Machine-learning estimates for known or invented materials.

a RuO2/GaN(0001) Schottky junction was studied in ML-r²SCAN with HSE06 band edges (remark: this method failed a lab check), where its Schottky barrier to the conduction band equals 1.08 eV. La_{i} migration in intermetallic La5Pt2Zn (I4/mcm, tetragonal) (path: the easiest) was studied in ML-r²SCAN on a learned potential's paths, where its migration barrier E_m equals 0.22 eV. Within ML-r²SCAN+rVV10 with HSE06 band edges, single-layer GaTe contacted by WSi2(110) (remark: this method failed a lab check) is found to have a Schottky barrier to the conduction band of 0.52 eV. crystalline Ta3MoN4 deposited on a-ZrO2 was studied in ML-r2SCAN (remark: a learned potential made the glass; this method failed a lab check), where its effective workfunction Φ_eff equals 4.44 eV. Within ML-r2SCAN, a CrB/Ge(111) Schottky junction is found to have an interface energy of 1.95 J m⁻². intermetallic Sc2OsAl3 (Cm, monoclinic) was studied in ML-r2SCAN, where its predicted E_g equals 0.00 eV. Within ML-r2SCAN, a neutral sulfur-site vacancy (VS) in Na2B2S7 (C2/c, monoclinic) (S-rich regime) is found to have an E_f of 0.60 eV. La4Ge2C (Cmce) was studied in ML-r2SCAN, where its electrical resistivity at 300 K equals 185 uOhm cm.